Values estimated by a neural network for materials that may not exist:

Cs2LiAsO4 (Cmc21); ML-r²SCAN (remark: without LO-TO splitting); highest zone-center phonon frequency 836 cm⁻¹
CaAsO3 (P3); ML-r²SCAN (remark: without LO-TO splitting); highest zone-center phonon frequency 855 cm⁻¹
Ca3Te3Mo2O12 (Ia-3d); ML-r²SCAN+U (remark: without LO-TO splitting); highest zone-center phonon frequency 745 cm⁻¹
GeBr2 (P63mc); ML-r²SCAN+rVV10 (remark: without LO-TO splitting); highest zone-center phonon frequency 206 cm⁻¹
Co2Te3 (P-31c); ML-r²SCAN (remark: without LO-TO splitting); highest zone-center phonon frequency 231 cm⁻¹
IrMgF6 (C222_1); ML-r²SCAN (remark: without LO-TO splitting); highest zone-center phonon frequency 658 cm⁻¹
C11H18N4O2S2 (P-1); ML-r²SCAN+rVV10 (remark: without LO-TO splitting); highest zone-center phonon frequency 3266 cm⁻¹
BaTeO3F2 (Pm); ML-r²SCAN (remark: without LO-TO splitting); highest zone-center phonon frequency 818 cm⁻¹
MnSb3(PO4)6 (P-1); ML-r²SCAN (remark: without LO-TO splitting); highest zone-center phonon frequency 1271 cm⁻¹
Sn2HgCdP4 (I-4); ML-r²SCANh (remark: without LO-TO splitting); highest zone-center phonon frequency 355 cm⁻¹
MoNiTe2S2 (Imm2); ML-r²SCAN+rVV10 (remark: without LO-TO splitting); highest zone-center phonon frequency 430 cm⁻¹
Pb2Sb2S5 (Pnma); ML-r²SCAN+rVV10 (remark: without LO-TO splitting); highest zone-center phonon frequency 324 cm⁻¹
SrMn2O(PO4)2 (C2); ML-r²SCAN+U (remark: without LO-TO splitting); highest zone-center phonon frequency 1136 cm⁻¹
RuBaOF4 (Pbcm); ML-r²SCAN0 (remark: without LO-TO splitting); highest zone-center phonon frequency 801 cm⁻¹
Cs2S2O7 (C2/c); ML-r²SCAN (remark: without LO-TO splitting); highest zone-center phonon frequency 1283 cm⁻¹
Y2Ge2O7 (Fd-3m); ML-r²SCAN (remark: without LO-TO splitting); highest zone-center phonon frequency 757 cm⁻¹
Ge3WN6 (P2_1/m); ML-r²SCANh (remark: without LO-TO splitting); highest zone-center phonon frequency 1050 cm⁻¹
Pt3Ni13Ga2V6Mn2 (P-6m2); ML-r²SCAN (remark: without LO-TO splitting); highest zone-center phonon frequency 307 cm⁻¹
Fe5CuCl8 (F-43m); ML-PBEsol+U (remark: without LO-TO splitting); highest zone-center phonon frequency 299 cm⁻¹
IrRe7 (I4/m); ML-r²SCAN (remark: without LO-TO splitting); highest zone-center phonon frequency 204 cm⁻¹
RhPrTeO6 (P-31c); ML-r²SCAN (remark: without LO-TO splitting); highest zone-center phonon frequency 707 cm⁻¹
AgGeO4·H2O (P-1); ML-r²SCAN (remark: without LO-TO splitting); highest zone-center phonon frequency 3502 cm⁻¹
TmH2BrO2 (P1); ML-r²SCAN+rVV10 (remark: without LO-TO splitting); highest zone-center phonon frequency 3775 cm⁻¹
FeGa2Li2SbO8 (Cm); ML-r²SCAN+U (remark: without LO-TO splitting); highest zone-center phonon frequency 750 cm⁻¹